Surrogate-model predictions

## body-centered cubic W(110) on top of tetragonal Nb$_5$Si$_3$(100)
surrogate r²SCAN+rVV10 results
work of separation: 4.7 J/m²

## cubic TiRu(110) on top of cubic Ca$_3$SnO(110)
surrogate r²SCAN+rVV10 results
remark: this method failed a lab check: work of separation
work of separation: 1.6 J/m²

## Pt(111) on LaInO3(100) (orthorhombic perovskite structure)
surrogate r²SCAN+rVV10 results
remark: this method failed a lab check: a work of adhesion's change between two substrates
work of separation: 1.8 J/m²

## cubic HoTe(100) on top of hexagonal Ti$_2$GaC(0001)
surrogate r²SCAN+rVV10 results
work of separation: 2.3 J/m²

## orthorhombic SiSe$_2$(100) on top of rhombohedral CuRhO$_2$(01-12)
surrogate r²SCAN+rVV10 results
work of separation: 0.5 J/m²

## rhombohedral MgPSe$_3$(0001) on top of hexagonal WS$_2$(0001)
surrogate r²SCAN+rVV10 results
work of separation: 0.3 J/m²

## pyrite-type PdSb$_2$(100) on top of hexagonal CdS(10-10)
surrogate r²SCAN+rVV10 results
remark: this method failed a lab check: work of separation
work of separation: 0.6 J/m²

## tetragonal CoPt(101) on top of tetragonal BaTe$_3$(101)
surrogate r²SCAN+rVV10 results
remark: this method failed a lab check: work of separation
work of separation: 1.7 J/m²

## α-Ti$_3$SiC$_2$(0001) on top of rutile-type RuO$_2$(101)
surrogate r²SCAN+rVV10 results
work of separation: 5.6 J/m²

## tetragonal CuMnAs(001) on top of orthorhombic GeSe(001)
surrogate r²SCAN+rVV10 results
remark: this method failed a lab check: work of separation
work of separation: 1.6 J/m²

## Pm-3m YMg(110) on Pm-3m TbHg(111)
surrogate r²SCAN+rVV10 results
work of separation: 2.1 J/m²

## trigonal Co$_2$AlSi$_2$(0001) on top of cubic InSb(100)
surrogate r²SCAN+rVV10 results
remark: this method failed a lab check: work of separation
work of separation: 1.1 J/m²

## P4/mmm TiAl(001) on F-43m BAs(110)
surrogate r²SCAN+rVV10 results
remark: this method failed a lab check: work of separation
work of separation: 3.8 J/m²

## Ca(111) on CoSi2(110) (fluorite structure)
surrogate r²SCAN+rVV10 results
remark: this method has passed no lab check, and failed one on pairs that react
work of separation: 2.5 J/m²

## orthorhombic CrB(010) on top of trigonal Ti$_3$O(10-10)
surrogate r²SCAN+rVV10 results
work of separation: 4.2 J/m²

## orthorhombic Cu$_2$SnTe$_3$(121) on top of cubic YB$_6$(111)
surrogate r²SCAN+rVV10 results
work of separation: 0.8 J/m²